# Properties predicted by machine learning (not simulated directly)

We ran ML-r2SCAN and r2SCAN+rVV10 on YO(PO3) (Pcca) and found that its electronic dielectric constant is 3.1. We ran ML-HSE on TiCrWBrO6 (I-4m2, no. 119) and found that its estimated band gap is 2.4 eV.